Predictions of a model fitted to DFT (not simulated directly).

Interstitial H in Au3PSe4 [Pmn21] was studied in an ML model of the study of a defect (r2SCAN, against HSE06's band edges) (remark: further charges may be stable), where its E<sub>form</sub> (mid-gap Fermi level, growth conditions favoring the defect) equals 1.2 eV.
An O self-interstitial (O<sub>i</sub>) in CaFe<sub>4</sub>O<sub>7</sub> [C2/c, no. 15] (Δμ at the growth limit of lowest defect ΔH<sub>f</sub>) was studied in ML-r2SCAN with HSE06 band edges (remark: further charges may be stable), where its ΔH<sub>f</sub> (E<sub>F</sub> = E<sub>VBM</sub> + E<sub>g</sub>/2) equals 1.8 eV.
Li on Be's site in BeS [R3m] was studied in an ML model of the study of a defect (r2SCAN, against HSE06's band edges, with one trapped carrier's self-interaction removed) (remark: further charges may be stable), where its E<sub>form</sub> (mid-gap Fermi level, growth conditions favoring the defect) equals 0.0 eV.
B-site Be (Be<sub>B</sub>) in MgSi<sub>2</sub>B<sub>6</sub> [R3m, no. 160] was studied in an ML model of the study of a defect (r2SCAN+rVV10, against HSE06's band edges) (remark: further charges may be stable), where its E<sub>form</sub> (mid-gap Fermi level, growth conditions favoring the defect) equals 1.4 eV.